Machine-learning estimates for known or invented materials

Task: estimate the ML-r2SCAN+rVV10 result for a (021)-oriented surface of lithium thulium cadmium telluride (LiTmCdTe3) [Cmcm, No. 63] (from the bulk band edges) (remark: 4f levels left out).
Answer: conduction band minimum below the vacuum level 3.6 eV

Q: What does ML-HSE06 give for a (110)-oriented surface of silver mercury erbium oxide (AgHg2ErO4) [I-42m, No. 121] (from the bulk band edges) (remark: 4f levels left out)?
A: The conduction band minimum below the vacuum level is 4.8 eV.

Task: estimate the ML-r2SCAN+rVV10 result for C20H32CdBr4O6Se2(110) surface [P-1, No. 2] (from the bulk band edges).
Answer: conduction band minimum below the vacuum level 2.4 eV

Task: estimate the ML-r2SCAN result for the (001) surface of TiGe7O16 [P2/m] (from the bulk band edges).
Answer: conduction band minimum below the vacuum level 5.5 eV

Q: What does ML-HSE06 give for a (111)-oriented surface of radium strontium titanium oxide (RaSr3Ti4O12) [P4/mmm, No. 123] (from the bulk band edges)?
A: The conduction band minimum below the vacuum level is 3.1 eV.

Task: estimate the ML-r2SCAN+rVV10 result for a (001)-oriented surface of cesium lanthanum copper sulfide (CsLa2CuS4) [Cmcm, No. 63] (from the bulk band edges).
Answer: conduction band minimum below the vacuum level 3.3 eV

Q: What does ML-HSE06 give for the (001) surface of RaCuTeF [Pmm2] (from the bulk band edges)?
A: The conduction band minimum below the vacuum level is 1.7 eV.

Task: estimate the ML-r2SCAN result for the (001) surface of Sr3GeO5 [P4/ncc] (from the bulk band edges).
Answer: conduction band minimum below the vacuum level -0.6 eV

Task: estimate the ML-HSE06 result for the (11-1) surface of Cu2MgSiTe3S [Cm] (from the bulk band edges).
Answer: conduction band minimum below the vacuum level 3.9 eV

Task: estimate the ML-HSE06 result for the (101) surface of Sn3TiO5 [P21] (from the bulk band edges).
Answer: conduction band minimum below the vacuum level 3.0 eV

Q: What does ML-r2SCAN give for a (1-12)-oriented surface of lithium uranium silver oxide (Li4U5Ag6O20) [P-1, No. 2] (from the bulk band edges)?
A: The conduction band minimum below the vacuum level is 4.3 eV.

Task: estimate the ML-r2SCAN+rVV10 result for the (10-17) surface of Y7O7Te2Cl2F [R3m] (from the bulk band edges).
Answer: conduction band minimum below the vacuum level 2.7 eV

Task: estimate the ML-HSE06 result for the (001) surface of SrMg2O3 [P21/m] (from the bulk band edges).
Answer: conduction band minimum below the vacuum level 0.2 eV

Task: estimate the ML-HSE06 result for ordered Mg0.5Hg0.5O(11-26) surface [R-3m, No. 166] (from the bulk band edges).
Answer: conduction band minimum below the vacuum level 3.6 eV

Task: estimate the ML-r2SCAN+rVV10 result for a (10-11)-oriented surface of barium tin oxide (BaSn2O3) [R-3c, No. 167] (from the bulk band edges).
Answer: conduction band minimum below the vacuum level 2.5 eV

Task: estimate the ML-HSE06 result for a (011)-oriented surface of sodium cadmium phosphide (Na4CdP2) [I2_12_12_1, No. 24] (from the bulk band edges).
Answer: conduction band minimum below the vacuum level 1.7 eV

Q: What does ML-r2SCAN give for a (001)-oriented surface of nickel tin oxide (Ni2SnO4) [P4_122, No. 91] (from the bulk band edges)?
A: The conduction band minimum below the vacuum level is 4.0 eV.

Q: What does ML-HSE06 give for Cd5K2Lu2MgTe10(001) surface [P2_1/c, No. 14] (from the bulk band edges)?
A: The conduction band minimum below the vacuum level is 1.9 eV.

Task: estimate the ML-HSE06 result for the (100) surface of ZnSc2S4 [Fd-3m] (from the bulk band edges).
Answer: conduction band minimum below the vacuum level 5.0 eV

Q: What does ML-r2SCAN give for O6SiSrTe(0001) surface [P-31c, No. 163] (from the bulk band edges)?
A: The conduction band minimum below the vacuum level is 0.2 eV.

Task: estimate the ML-HSE06 result for a (010)-oriented surface of sodium magnesium nickel hydride (Na2Mg2NiH8) [Pbam, No. 55] (from the bulk band edges).
Answer: conduction band minimum below the vacuum level 1.5 eV

Q: What does ML-r2SCAN give for a (11-2)-oriented surface of barium magnesium aluminum telluride (BaMg7Al4Te14) [Cm, No. 8] (from the bulk band edges)?
A: The conduction band minimum below the vacuum level is 3.4 eV.

Q: What does ML-r2SCAN give for As3PSn2Zn2(11-1) surface [C2, No. 5] (from the bulk band edges)?
A: The conduction band minimum below the vacuum level is 4.4 eV.

Q: What does ML-r2SCAN+U give for a (130)-oriented surface of cadmium iron gallium oxide (CdFeGaO4) [Cmcm, No. 63] (from the bulk band edges)?
A: The conduction band minimum below the vacuum level is 4.3 eV.

Q: What does ML-r2SCAN give for MoO36Te11(122) surface [Pmmm, No. 47] (from the bulk band edges)?
A: The conduction band minimum below the vacuum level is 7.4 eV.

Task: estimate the ML-r2SCAN result for a (001)-oriented surface of calcium scandium phosphide (Ca3ScP3) [Pnma, No. 62] (from the bulk band edges).
Answer: conduction band minimum below the vacuum level 1.5 eV

Task: estimate the ML-HSE06 result for Ag2GeS4Sr(103) surface [I-42m, No. 121] (from the bulk band edges).
Answer: conduction band minimum below the vacuum level 3.7 eV

Task: estimate the ML-r2SCAN+rVV10 result for the (001) surface of KSn2Br5 [I4/mcm] (from the bulk band edges).
Answer: conduction band minimum below the vacuum level 3.0 eV

Q: What does ML-r2SCAN give for a (310)-oriented surface of barium cadmium oxide (BaCd2O3) [Cmc2_1, No. 36] (from the bulk band edges)?
A: The conduction band minimum below the vacuum level is 3.2 eV.

Task: estimate the ML-r2SCAN+rVV10 result for AlPSe3Te(111) surface [P1, No. 1] (from the bulk band edges).
Answer: conduction band minimum below the vacuum level 4.7 eV

Task: estimate the ML-HSE06 result for CdCu2Se4Si(101) surface [I-42m, No. 121] (from the bulk band edges).
Answer: conduction band minimum below the vacuum level 4.0 eV

Q: What does ML-r2SCAN give for Bi2BrFeO4(001) surface [P4/mmm, No. 123] (from the bulk band edges)?
A: The conduction band minimum below the vacuum level is 5.2 eV.